## Ge/InP heterostructure on a (001) GaAs substrate
ML-HSE06 + SOC results
remark: this method failed a lab check
VBO (first layer − the second layer): 0.80 eV

## Ge1−xSnx (x = 0.125)/In0.0625Al0.25Ga0.6875As0.75P0.25 heterostructure on a (001) Zn0.1875Mg0.8125S substrate
ML-HSE06 + SOC results
remark: this method failed a lab check
VBO (first layer − the second layer): 0.97 eV

## Al0.0625Ga0.9375As0.3125P0.6875/Al0.375Ga0.625As0.75P0.25 heterostructure on a (001) GaAs substrate
ML-HSE06 + SOC results
remark: this method failed a lab check
VBO (first layer − the second layer): 0.07 eV

## In0.1875Al0.8125As0.125P0.875/InxAl1−xP (x = 0.1875) heterostructure on a (001) GaAs substrate
ML-HSE06 + SOC results
remark: this method failed a lab check
VBO (first layer − the second layer): 0.05 eV

## Zn0.625Mg0.375Se0.3125Te0.6875/CdSe heterostructure on a (110) In0.3125Ga0.6875Sb substrate
ML-HSE06 + SOC results
remark: this method failed a lab check
VBO (first layer − the second layer): 0.39 eV

## Al0.375Ga0.625N0.0625P0.9375/AlAs1−xSbx (x = 0.5) heterostructure on a (001) InP substrate
ML-HSE06 + SOC results
remark: this method failed a lab check
VBO (first layer − the second layer): -0.21 eV

## InxGa1−xAs (x = 0.6875)/InxAl1−xAs (x = 0.1875) heterostructure on a (001) In0.1875Al0.8125As substrate
ML-HSE06 + SOC results
remark: this method failed a lab check
VBO (first layer − the second layer): 0.59 eV

## InxGa1−xAs (x = 0.5625)/InxGa1−xP (x = 0.875) heterostructure on a (001) GaAs0.375Sb0.625 substrate
ML-HSE06 + SOC results
remark: this method failed a lab check
VBO (first layer − the second layer): 0.35 eV

## In0.25Ga0.75As0.0625Sb0.9375/In0.125Al0.875As0.4375Sb0.5625 heterostructure on a (001) InAs substrate
ML-HSE06 + SOC results
remark: this method failed a lab check
VBO (first layer − the second layer): 0.64 eV

## Si0.8125Ge0.1875/Si0.96875Sn0.03125 on Si0.4375Ge0.5625(001)
ML-HSE06 + SOC results
remark: this method failed a lab check
VBO (first layer − the second layer): 0.05 eV

## HgxCd1−xS (x = 0.0625)/GaSb heterostructure on a (001) InP substrate
ML-HSE06 + SOC results
remark: this method failed a lab check
VBO (first layer − the second layer): -2.06 eV

## GaAs1−xPx (x = 0.1875)/AlxGa1−xP (x = 0.9375) heterostructure on a (001) AlAs substrate
ML-HSE06 + SOC results
remark: this method failed a lab check
VBO (first layer − the second layer): 0.81 eV

## In0.5Al0.125Ga0.375As/AlAs1−xSbx (x = 0.5) heterostructure on a (001) AlAs0.4375Sb0.5625 substrate
ML-HSE06 + SOC results
remark: this method failed a lab check
VBO (first layer − the second layer): 0.04 eV

## In0.1875Al0.5625Ga0.25P/Si1−xGex (x = 0.40625) heterostructure on a (001) Si0.835Ge0.165 substrate
ML-HSE06 + SOC results
remark: this method failed a lab check
VBO (first layer − the second layer): -0.79 eV

## GaP0.625Sb0.375/Al0.25Ga0.75As0.6875Sb0.3125 on In0.875Al0.125As(001)
ML-HSE06 + SOC results
remark: this method failed a lab check
VBO (first layer − the second layer): 0.10 eV

## InxGa1−xAs (x = 0.75)/In0.375Ga0.625As0.5Sb0.5 heterostructure on a (110) Ge substrate
ML-HSE06 + SOC results
remark: this method failed a lab check
VBO (first layer − the second layer): -0.50 eV

## CdSe/Al0.3125Ga0.6875As0.8125P0.1875 heterostructure on a (110) Zn0.6875Cd0.3125S substrate
ML-HSE06 + SOC results
remark: this method failed a lab check
VBO (first layer − the second layer): -0.32 eV

## In0.5625Al0.1875Ga0.25Sb/Hg0.625Zn0.375Te on Hg0.625Zn0.375Te(001)
ML-HSE06 + SOC results
remark: this method failed a lab check
VBO (first layer − the second layer): 0.22 eV

## GaSb/InxAl1−xSb (x = 0.5625) heterostructure on a (110) In0.125Al0.875Sb substrate
ML-HSE06 + SOC results
remark: this method failed a lab check
VBO (first layer − the second layer): 0.11 eV

## GaP1−xSbx (x = 0.375)/InxGa1−xAs (x = 0.25) heterostructure on a (110) InP substrate
ML-HSE06 + SOC results
remark: this method failed a lab check
VBO (first layer − the second layer): 0.22 eV

## CdxMg1−xSe (x = 0.875)/Al0.125Ga0.875As0.5625Sb0.4375 heterostructure on a (001) InP substrate
ML-HSE06 + SOC results
remark: this method failed a lab check
VBO (first layer − the second layer): -1.19 eV

## ZnS0.5625Se0.125Te0.3125/AlAs1−xSbx (x = 0.25) heterostructure on a (110) GaAs0.75Sb0.25 substrate
ML-HSE06 + SOC results
remark: this method failed a lab check
VBO (first layer − the second layer): -0.52 eV

## InxGa1−xAs (x = 0.4375)/GaP heterostructure on a (001) InP substrate
ML-HSE06 + SOC results
remark: this method failed a lab check
VBO (first layer − the second layer): 0.06 eV

## In0.5Al0.375Ga0.125P/In0.3125Al0.6875As on InP(110)
ML-HSE06 + SOC results
remark: this method failed a lab check
VBO (first layer − the second layer): -0.21 eV

## Al0.4375Ga0.5625As/CdS0.9375Te0.0625 on InP(001)
ML-HSE06 + SOC results
remark: this method failed a lab check
VBO (first layer − the second layer): 1.02 eV

## In0.4375Al0.5625As0.75Sb0.25/InxAl1−xP (x = 0.75) heterostructure on a (001) In0.5Ga0.5As substrate
ML-HSE06 + SOC results
remark: this method failed a lab check
VBO (first layer − the second layer): 0.60 eV

## AlxGa1−xSb (x = 0.9375)/InAs1−xPx (x = 0.6875) heterostructure on a (001) GaSb substrate
ML-HSE06 + SOC results
remark: this method failed a lab check
VBO (first layer − the second layer): 0.37 eV

## CdS/Al0.6875Ga0.3125As0.5625Sb0.4375 heterostructure on a (001) ZnTe substrate
ML-HSE06 + SOC results
remark: this method failed a lab check
VBO (first layer − the second layer): -1.46 eV

## ZnxCd1−xSe (x = 0.5625)/InxGa1−xAs (x = 0.5) heterostructure on a (001) GaAs substrate
ML-HSE06 + SOC results
remark: this method failed a lab check
VBO (first layer − the second layer): -0.91 eV

## GaAs/InAs1−xPx (x = 0.3125) heterostructure on a (110) InAs substrate
ML-HSE06 + SOC results
remark: this method failed a lab check
VBO (first layer − the second layer): 0.37 eV

## InxAl1−xAs (x = 0.5)/ZnTe heterostructure on a (110) GaSb substrate
ML-HSE06 + SOC results
remark: this method failed a lab check
VBO (first layer − the second layer): -0.01 eV

## InxAl1−xAs (x = 0.25)/InxGa1−xAs (x = 0.375) heterostructure on a (110) Al0.375Ga0.625P substrate
ML-HSE06 + SOC results
remark: this method failed a lab check
VBO (first layer − the second layer): -0.47 eV